Neural-network predictions for known or invented materials.

Calculations on rhombohedral Ir7Lu3Zn2 (11-23) (R-3m) with ML-r²SCAN yield a WF of 4.3 eV. Calculations on the (001) surface of TlCuScS3 (P21/m) with ML-r²SCAN yield a WF of 5.0 eV. Calculations on tetragonal CoLaSn5 (311) (P4/mmm) with ML-PBEsol yield a WF of 3.9 eV. Calculations on monoclinic GaSSe4Y6 (131) (C2/m) with ML-r²SCAN+rVV10 yield a WF of 2.9 eV.